None of the values below was calculated or measured; each is a machine-learned estimate of what the named method would yield. Some random noise has been added.

When the Ca5Ge3/Ge(001) heterointerface hosting interstitial Fe (remark: an idealized interface) is treated with surrogate r2SCAN, the dopant segregation energy (positive if the dopant prefers the semiconductor interior to every interface site) is about -1.5 eV.
Note on Hf at an interstitial site added to the vacancy-dopant cluster C4V in germanium (remark: all defects neutral): interstitial-to-cluster binding energy with surrogate HSE06 is 6.7 eV.
For O at an interstitial site and a single Mn atom replacing Ge in adjacent positions in the SiGe, ordered as zinc blende (the real alloy is random) lattice, we find the surrogate HSE06 neutral complex binding energy to be about 0.8 eV.
Q: What is the surrogate HSE06 interstitial trapping energy for Si (Fd-3m) containing interstitial Ni attached to a vacancy with four Be on neighbouring lattice sites (remark: all defects neutral)? A: 1.86 eV.
Within surrogate HSE06, the total cluster binding energy for a vacant site bordered by one N and three S in substitutional positions in germanium (remark: all defects neutral) comes to about 8.26 eV.
